Estimated by a model fitted to DFT

We ran estimated r²SCAN+rVV10 on Fm-3m InTe(111) on Cmc21 MoP2(111) and found that its separation work is 1.23 J/m^2. We ran estimated r²SCAN+rVV10 on BaNbO₃(100) (Pm3̄m) on AgCl(100) (Fm3̄m) (remark: this method failed a lab check: work of separation) and found that its separation work is 1.43 J/m^2. When NbGe₂(0001) (P6₂22) on Ti(0001) (P6₃/mmc) is calculated with estimated r²SCAN+rVV10, the separation work is 4.74 J/m^2. We ran estimated r²SCAN+rVV10 on MgB₂(101̄1) (P6/mmm) on RbH(100) (Fm3̄m) (remark: this method failed a lab check: work of separation) and found that its separation work is 0.46 J/m^2. When ScB₁₂(111) (Fm3̄m) on CaMg₂N₂(0001) (P3̄m1) is calculated with estimated r²SCAN+rVV10 (remark: this method failed a lab check: work of separation), the separation work is 2.29 J/m^2. When InGaAs₂(112) (P4̄m2) [zincblende (110)] on TlI(010) (Cmcm) is calculated with estimated r²SCAN+rVV10, the separation work is 0.3 J/m^2. We ran estimated r²SCAN+rVV10 on P42/nmc HgI2(001) on Fdd2 PdF4(010) and found that its separation work is 0.4 J/m^2.